A fitted model's guesses for real and hypothetical materials (not simulated directly):

When a (0001) slab of ZrAg2Zn9 intermetallic (R-3m) is calculated with ML-r2SCAN, the electron work function is 4.3 eV.
We ran ML-r2SCAN on TmNbMg5 intermetallic (P4/mmm) and found that its electrical resistivity at 300 K is 23 micro-ohm cm.
When barium lead hafnium oxide (Ba3Pb2HfO9) (P6_3/mmc) is calculated with ML-r2SCAN+U, the predicted band gap is 2.1 eV.
When a V_O^× center in magnesium manganese tungsten oxide (MgMnW4O8) (F-43m) (under oxygen-rich conditions) is calculated with ML-r2SCAN, the ΔE_f is 5.1 eV.